Estimated by a model fitted to DFT

formula & method & remark & W_sep [J/m2] \\
\hline
TaB(010) [Cmcm]/AgAlTe₂(101) [I4̄2d] stack & surrogate r2SCAN+rVV10 & this method failed a lab check: work of separation & 2.6 \\
HfRu(100) [Pm3̄m]/YB₂(101̄0) [P6/mmm] stack & surrogate r2SCAN+rVV10 & - & 6.5 \\
Hf₃Te₂(001) [I4/mmm]/Hf₅Si₃(101̄0) [P6₃/mcm] stack & surrogate r2SCAN+rVV10 & - & 1.9 \\
Co(0001) [P6₃/mmc]/NaN₃(112̄0) [R3̄m] stack & surrogate r2SCAN+rVV10 & this method failed a lab check: work of separation & 0.5 \\
Al₃Sc(111)/SrSnO₃(001) (orthorhombic perovskite type) & surrogate r2SCAN+rVV10 & this method failed a lab check: a work of adhesion's change between two substrates & 3.1 \\
I4/mmm TaNi2(001) on Pmmn CuTe(001) & surrogate r2SCAN+rVV10 & - & 1.8 \\
NiB(010) [Cmcm]/Sn(110) [I4₁/amd] stack & surrogate r2SCAN+rVV10 & - & 1.8 \\
Cu(110) [Fm3̄m]/BiVO₄(010) [C2/c] stack & surrogate r2SCAN+rVV10 & this method failed a lab check: work of separation & 1.2 \\
Pb(001)/LaAlO₃(101̄4) (rhombohedral perovskite type) & surrogate r2SCAN+rVV10 & this method failed a lab check: a work of adhesion's change between two substrates & 0.5 \\
AuSn(101̄1) [P6₃/mmc]/LaCuO₂(011̄2) [R3̄m] stack & surrogate r2SCAN+rVV10 & this method failed a lab check: work of separation & 0.9 \\
CoSn₂(101) [I4/mcm]/LaNi₂(100) [Fd3̄m] stack & surrogate r2SCAN+rVV10 & - & 2.4 \\
P4/mmm MnPt(001) on R-3m SmSI(0001) & surrogate r2SCAN+rVV10 & this method failed a lab check: work of separation & 0.5 \\